Estimates, from a fitted model

The ML-estimated band-gap energy of Rb4BiAs3Se7 has a value of 1.33 electron-volts.
The ML-estimated band-gap energy of KAg3S2 has a value of 0.75 electron-volts.
The ML-estimated band-gap energy of Al2MoPb3O9 has a value of 3.20 electron-volts.
The ML-estimated band-gap energy of Ho0.02Bi1.98SnGeTe6 has a value of 0.29 electron-volts.
The ML-estimated band-gap energy of Sr2LaNbO6 has a value of 4.16 electron-volts.
The ML-estimated band-gap energy of Pb0.59Ge0.41Se has a value of 0.53 electron-volts.
The ML-estimated band-gap energy of LiV2I3O13 has a value of 2.47 electron-volts.
The ML-estimated band-gap energy of Cs0.01K0.99Cl has a value of 8.27 electron-volts.
The ML-estimated band-gap energy of CuAsP2Te5.82O0.18 has a value of 0.92 electron-volts.
The ML-estimated band-gap energy of Ba2Ag2HfS5 has a value of 2.20 electron-volts.
The ML-estimated band-gap energy of Cd3GeS5 has a value of 2.57 electron-volts.
The ML-estimated band-gap energy of Sr2LaVO6 has a value of 3.70 electron-volts.